Estimates from a network trained on simulations for known or invented materials (not first-principles results):

Task: estimate the ML-r2SCAN, quasi-harmonic to first order result for ZnSiP2 [Pna21].
Answer: r²SCAN orientation-averaged coefficient of linear thermal expansion at 300 K 5.5 10⁻⁶/K

Q: What does ML-r²SCAN give for K4TiO4 [P-1]?
A: The average linear thermal expansion coefficient at 300 K is 20.3 10⁻⁶/K.

Q: What does ML-r²SCAN give for LiHfSbS4 [Imma]?
A: The average linear thermal expansion coefficient at 300 K is 14.5 10⁻⁶/K.

Q: What does ML-r²SCAN give for Sr2SbPd4 [I4/mmm]?
A: The average linear thermal expansion coefficient at 300 K is 16.5 10⁻⁶/K.

Q: What does ML-r2SCAN+rVV10 give for Cd2ZnTe3 [Pbcn]?
A: The average linear thermal expansion coefficient at 300 K is 6.6 10⁻⁶/K.

Task: estimate the ML-r2SCAN, quasi-harmonic to first order result for BaAu4Sn4 [C2/m].
Answer: r²SCAN orientation-averaged coefficient of linear thermal expansion at 300 K 17.7 10⁻⁶/K

Task: estimate the ML-r2SCAN, quasi-harmonic to first order result for Ge5TaS12 [C2/m].
Answer: r²SCAN orientation-averaged coefficient of linear thermal expansion at 300 K 15.0 10⁻⁶/K

Task: estimate the ML-r²SCAN result for SrGe2P2 [I4/mmm].
Answer: average linear thermal expansion coefficient at 300 K 17.2 10⁻⁶/K

Task: estimate the ML-r²SCAN result for Mn2Co21Be6 [R3].
Answer: average linear thermal expansion coefficient at 300 K 12.0 10⁻⁶/K

Q: What does ML-r²SCAN give for NaPtAsS2 [Pca21]?
A: The average linear thermal expansion coefficient at 300 K is 15.4 10⁻⁶/K.

Q: What does ML-r2SCAN, quasi-harmonic to first order give for Ti2PtSi2 [Pmma]?
A: The r²SCAN orientation-averaged coefficient of linear thermal expansion at 300 K is 8.7 10⁻⁶/K.

Task: estimate the ML-r2SCAN, quasi-harmonic to first order result for K2Ca9Ti4C3O24 [C2/m].
Answer: r²SCAN orientation-averaged coefficient of linear thermal expansion at 300 K 11.9 10⁻⁶/K

Task: estimate the ML-r2SCAN+rVV10 result for ordered WSe0.5S1.5 [P-6m2].
Answer: average linear thermal expansion coefficient at 300 K 6.9 10⁻⁶/K

Task: estimate the ML-r2SCAN, quasi-harmonic to first order result for CrNiN2 [P-3m1].
Answer: r²SCAN orientation-averaged coefficient of linear thermal expansion at 300 K 8.2 10⁻⁶/K

Q: What does ML-r2SCAN, quasi-harmonic to first order give for ZrPa3In3Cu6Pd2 [P4/nmm]?
A: The r²SCAN orientation-averaged coefficient of linear thermal expansion at 300 K is 12.7 10⁻⁶/K.

Q: What does ML-r2SCAN, quasi-harmonic to first order give for cubic perovskite BaVO3?
A: The r²SCAN orientation-averaged coefficient of linear thermal expansion at 300 K is 12.2 10⁻⁶/K.